Surrogate-model predictions

## orthorhombic ZrGe₂(001)/cubic NdSe(100) junction
ML-estimated r²SCAN+rVV10 results
work of separation: 1.34 J/m²

## cubic Pt(111)/orthorhombic CaPtO₃(110) junction
ML-estimated r²SCAN+rVV10 results
remark: this method failed a lab check: work of separation
work of separation: 2.5 J/m²

## cubic PtIn₂(111)/trigonal CaMg₂Sb₂(0001) junction
ML-estimated r²SCAN+rVV10 results
remark: this method failed a lab check: work of separation
work of separation: 1.49 J/m²

## tetragonal Ba₂Nb₅O₉(001)/tetragonal AuI(001) junction
ML-estimated r²SCAN+rVV10 results
remark: this method failed a lab check: work of separation
work of separation: 0.83 J/m²

## cubic Nb₃Pt(111)/monoclinic NdPO₄(001) junction
ML-estimated r²SCAN+rVV10 results
remark: this method failed a lab check: work of separation
work of separation: 1.87 J/m²

## cubic YNiSb(110)/cubic TbNiSb(110) junction
ML-estimated r²SCAN+rVV10 results
work of separation: 2.84 J/m²

## cubic PaN(100)/cubic MgAl₂O₄(100) junction
ML-estimated r²SCAN+rVV10 results
remark: this method failed a lab check: work of separation
work of separation: 2.22 J/m²

## Pnma Cr3C2(001) on Pm-3m TbZn(110)
ML-estimated r²SCAN+rVV10 results
work of separation: 3.48 J/m²

## R-3m KErS2(10-14) on Pm-3m CsPbBr3(100)
ML-estimated r²SCAN+rVV10 results
work of separation: 0.63 J/m²

## hexagonal YSi₂(101̄1)/orthorhombic WTe₂(001) junction
ML-estimated r²SCAN+rVV10 results
work of separation: 0.45 J/m²

## cubic RuAl(100)/cubic Ti₃AlC(100) junction
ML-estimated r²SCAN+rVV10 results
work of separation: 7.22 J/m²

## I4/mmm La2BiO2(103) on Fm-3m ScAs(100)
ML-estimated r²SCAN+rVV10 results
work of separation: 1.11 J/m²

## cubic Ni₃Ge(110)/cubic Al(111) junction
ML-estimated r²SCAN+rVV10 results
work of separation: 4.62 J/m²

## R-3m PtTe(0001) on I4/mmm Ba2ZnN2(001)
ML-estimated r²SCAN+rVV10 results
remark: this method failed a lab check: work of separation
work of separation: 0.97 J/m²

## Pm-3m CoAl(110) on P42/nmc Nb4O5(100)
ML-estimated r²SCAN+rVV10 results
work of separation: 3.46 J/m²

## Fm-3m NiSi2(111) on R-3m Bi2Te2S(0001)
ML-estimated r²SCAN+rVV10 results
remark: this method failed a lab check: work of separation
work of separation: 0.42 J/m²

## orthorhombic Fe₃C(010)/hexagonal Ru(101̄1) junction
ML-estimated r²SCAN+rVV10 results
work of separation: 5.19 J/m²

## orthorhombic Ta₅B₆(010)/orthorhombic KO(010) junction
ML-estimated r²SCAN+rVV10 results
remark: this method failed a lab check: work of separation
work of separation: 0.63 J/m²

## cubic LuMg(100)/tetragonal TiAl(001) junction
ML-estimated r²SCAN+rVV10 results
work of separation: 2.84 J/m²

## Cmcm Fe3Al2Si4(010) on Pm-3n Nb3Pt(110)
ML-estimated r²SCAN+rVV10 results
work of separation: 4.26 J/m²

## cubic SrTl(110)/tetragonal WSi₂(001) junction
ML-estimated r²SCAN+rVV10 results
work of separation: 2.05 J/m²

## cubic BaSnO₃(110)/orthorhombic Ag₂O₃(010) junction
ML-estimated r²SCAN+rVV10 results
work of separation: 1.81 J/m²

## cubic TiRe(100)/orthorhombic Nb₂C(100) junction
ML-estimated r²SCAN+rVV10 results
work of separation: 5.62 J/m²

## W(111) (Im3̄m)/orthorhombic NiSb₂(110) junction
ML-estimated r²SCAN+rVV10 results
work of separation: 3.67 J/m²